# Approximate values from a learned model for possibly hypothetical materials

ML-r2SCAN meta-GGA run on tetragonal strontium zirconium iron phosphide Sr3Zr2Fe7P8 (space group I4/mmm, tetragonal) finished: log moment slope with log volume = 1.51
ML-r2SCAN meta-GGA run on SrAgNi(PO4)3 (space group R3c) finished: log moment slope with log volume = 0.31
ML-r2SCAN meta-GGA run on hexagonal europium iridium germanide EuIrGe (space group P6_3mc, hexagonal) finished: log moment slope with log volume = 0.06
ML-r2SCAN meta-GGA run on hexagonal erbium cobalt boride Er2Co7B3 (space group P6/mmm, hexagonal) (remark: 4f moments left out) finished: log moment slope with log volume = 1.43
ML-r2SCAN meta-GGA run on orthorhombic calcium copper oxide CaCu3O4 (space group Cmmm, orthorhombic) finished: log moment slope with log volume = 0.06
ML-r2SCAN+U run on TaMoO4 (space group I41md) finished: log moment slope with log volume = 0.46
ML-r2SCAN+U run on trigonal strontium manganese tin fluoride SrMnSnF6 (space group P312, trigonal) finished: log moment slope with log volume = -0.01
ML-r2SCAN meta-GGA run on YRuRh (space group Imma) finished: log moment slope with log volume = 7.22
ML-r2SCAN meta-GGA run on hexagonal hafnium manganese arsenide Hf6MnAs2 (space group P-62m, hexagonal) finished: log moment slope with log volume = 2.36
ML-r2SCAN+U run on monoclinic ScVSbO6 (space group C2/c, monoclinic) finished: log moment slope with log volume = 0.37
ML-r2SCAN meta-GGA run on orthorhombic SeMnZrS4 (space group Imma, orthorhombic) finished: log moment slope with log volume = 0.39
ML-r2SCAN meta-GGA run on tetragonal hafnium iron iridium boride HfFeIrB2 (space group I-4m2, tetragonal) finished: log moment slope with log volume = 1.89